Estimates, from a fitted model

For each compound: ML-estimated a-axis lattice constant [angstroms]; ML-estimated Debye temperature [kelvin]; ML-estimated incompressibility [GPa]; ML-estimated volume per atom [Å³/atom]; ML-estimated melting temperature [K]
ErCr₂BrO₄ (P4/mmm) 3.952, 394, 98, 13.68, 2160
Ta7Mn6 (R-3m) 4.154, 353, 210, 14.68, 2192
TaWC (P4/nmm) 3.173, 471, 317, 12.73, 3260
CsTbP (P213) 4.925, 163, 28.0, 33.6, 1368
ErAlCo₄ (P6/mmm) 5.083, 361, 141, 13.99, 1646
Dy₃Co₀.₉₉GaFe₀.₀₁S₇ (P6₃) 9.67, 288, 71, 20.3, 1586
Fe0.5Co0.5Ge2 (I4/mcm) 5.773, 396, 136, 14.51, 1056
GdSiRh (P-62m) 6.74, 287, 120, 18.29, 1883
Ge5As6S3 (I-43m) 8.74, 231, 29.1, 23.5, 856
Fe₀.₂Au₄Ni₀.₈ (Fm-3m) 5.973, 179, 165, 15.88, 1133
Na₅FeP₂O₈F₂ (P3) 9.37, 482, 69, 11.98, 1125
FeO₃ (Fm-3m) 5.491, 326, 27.7, 13.31, 540
Pr₃Ru₂₉Si₄B₁₀ (P4/nmm) 10.53, 384, 258, 12.99, 1998
Ta6SbF14 (Pn-3) 9.17, 270, 82, 13.75, 1327
NdGa₃Ni (I4mm) 4.227, 315, 92, 17.85, 1307
Sr3TiCu2Si2As6O20 (P-3c1) 9.31, 368, 60, 14.11, 1235